About these data: all values are estimated by a machine-learned model of the named method and are neither calculated nor measured. Some random noise has been added.

For a substitutional Te atom sitting between the AuSn film and the Si(110) surface (remark: an idealized interface), we find the surrogate r2SCAN meta-GGA best-site segregation energy to be -2.07 eV.
For an interface between ScCu and Si(100) containing substitutional Be (remark: an idealized interface), the segregation energy (final minus initial energy as the dopant leaves the semiconductor interior for the best interface site) expected from surrogate r2SCAN meta-GGA is about -2.4 eV.
Property: energy of segregation (dopant at the optimal interface site minus dopant in the semiconductor); system: the Pd interstitial at the interface of Si(111) with an overlayer of Mo3Ge (remark: an idealized interface); surrogate r2SCAN meta-GGA value: -1.93 eV.
Applied to an interstitial Ru atom at the interface between amorphous La0.8Si0.2O1.6 and Si(100) (remark: an idealized interface; a learned potential made the glass), surrogate r2SCAN meta-GGA gives the segregation energy (energy change on moving the dopant from inside the semiconductor to its most stable interface site) as -1.0 eV.
Note that the surrogate r2SCAN meta-GGA segregation energy (negative when the best interface site is more stable than a site inside the semiconductor) for Sn on the Ge sublattice at the interface of Ge(100) with an overlayer of ZrSi2 (C49) (remark: an idealized interface) is about -0.2 eV.
Method: surrogate r2SCAN meta-GGA; property: interfacial segregation energy; structure: an interface between amorphous Al2Ti2O7 and Si(100) containing interstitial Sc (remark: an idealized interface; a learned potential made the glass); value: -3.2 eV.
At the surrogate r2SCAN meta-GGA level, the dopant segregation energy (positive if the dopant prefers the semiconductor interior to every interface site) for an extra C atom between lattice sites at the junction of Sn (white tin) and Si(100) (remark: an idealized interface) is -0.55 eV.
Question: For a substitutional Sn atom placed at the PtGa2-on-SiGe(110) interface (remark: an idealized interface), what is the segregation energy in surrogate r2SCAN meta-GGA? Answer: -0.6 eV.
